| Crystal | Space group | Method | Static dielectric constant |
|---|---|---|---|
| Cs2PdH4 | I4/mmm | ML-DFT-r2SCAN | 5.98 |
| Sr3FeRhO6 | R-3c | ML-DFT-r2SCAN | 14.7 |
| cubic Zn8Te7Se | F-43m | ML-r2SCAN and r2SCAN+rVV10 | 10.3 |
| CsVWO6 | Ima2 | ML-r2SCAN and r2SCAN+rVV10 | 29.6 |
| trigonal cadmium hydroxide bromide | P-3m1 | ML-r2SCAN+D4 | 7.7 |
| orthorhombic MgSi2B2O8 | Pnma | ML-r2SCAN and HSE06 | 5.71 |
| trigonal ScIn3S6 | P-31c | ML-HSEsol | 14.6 |
| tetragonal Ca(VO)2(PO4)2·4H2O | I4/m | ML-r2SCAN+U and HSE06 | 7.4 |
| orthorhombic C6H12I2SiSe2 | Cmc21 | ML-r2SCAN and r2SCAN+rVV10 | 4.99 |
| monoclinic Sr5As2S2 | C2/m | ML-r2SCANh | 13.2 |
| La3CuO5 | C2/m | ML-DFT-r2SCAN | 20.2 |
| triclinic CsAlAs2SeS4 | P1 | ML-r2SCAN and r2SCAN+rVV10 | 8.3 |
| orthorhombic KLa2Gd2C2O10 | Cmm2 | ML-r2SCAN and HSE06 | 15.2 |
| orthorhombic Cd2Ge2AsP3 | P2221 | ML-HSEsol | 12.5 |
| orthorhombic Cd4SeS3 | Pmn21 | ML-HSEsol | 8.6 |
| rhombohedral LiAlGeO4 | R3c | ML-DFT-r2SCAN | 5.24 |
| orthorhombic LaMg3As3 | Pnma | ML-r2SCANh | 20.5 |
| orthorhombic ZnTlMoO4 | Imma | ML-r2SCAN+U and HSE06 | 19.2 |
| CaNiSi4O10 | P4/ncc | ML-r2SCAN and HSE06 | 5.63 |
| rhombohedral calcium orthosilicate | R-3 | ML-DFT-r2SCAN | 7.1 |
| orthorhombic YBiAl2S6 | Pmn21 | ML-r2SCAN and PBEsol+U | 17.6 |
| monoclinic Mg2Cu3Ti5O15 | Cc | ML-r2SCAN+U | 35.1 |
| tetragonal Ca2NiN2 | I4/mmm | ML-r2SCAN and HSE06 | 13.8 |
| Na3AlB4O9 | Fmmm | ML-DFT-r2SCAN | 5.51 |